Estimates, from a fitted model

Columns: ML-estimated highest phonon frequency ω_max [THz]; ML-estimated polycrystalline bulk modulus [GPa]; ML-estimated ΔH_f [eV atom⁻¹]; ML-estimated volume per atom [Å³]
Ag2Ca5Mg2Sb8Sn2: 7.30 43.3 -0.68 27.5
Gd0.6Pr1.4MnCoO6: 19.3 162 -2.79 11.67
CdBi2Se4: 5.27 45.5 -0.41 27.9
B2O7Sn2 (Fd-3m, No. 227): 37.8 206 -2.25 9.95
Ba4Cd5S18Sb6: 10.2 29.6 -0.94 26.3
Mg2As1.9P0.1O7: 31.8 108 -2.20 11.71
Ru5Si3: 13.6 254 -0.48 13.05
C2PdPr2 (P-3m1, No. 164): 27.1 101 -0.54 18.53
Ga2S4Te: 12.2 26.6 -0.63 23.6
Ge0.05Li0.95AuC2: 61.2 43.0 0.24 16.58
C2/c CsGeTe: 7.04 17.8 -0.68 39.0
H2O3Ru: 63.2 109 -1.02 8.38
C2/m KAl(CrO4)2: 29.7 35.6 -2.14 14.43
Li0.1Co0.9O: 16.1 173 -1.37 9.53
Cmcm EuHg2Mn: 4.71 45.0 -0.34 23.7
Li2CoO2: 21.3 87 -1.77 9.53
YGe0.5P0.5: 9.08 86 -1.39 23.1
Al4Ce3Ge: 10.1 72 -0.65 23.6
Cl7N5RbTi: 37.1 9.9 -0.89 24.5
CMnO2: 42.5 74 -1.56 11.81
FeNbSn4: 6.79 101 -0.12 19.78
BiCoFeO6Ti: 21.8 129 -1.97 11.65
Yb(CoSb3)4: 7.75 93 -0.26 22.2
K4MgP2: 12.2 18.4 -0.53 35.4